# Estimates from a network trained on simulations

crystal & space group & theory & Young's modulus of elasticity [GPa] \\
\hline
La$_{4}$ZrAlGe$_{2}$Rh$_{2}$ & No. 38 & ML-DFT-r2SCAN & 77 \\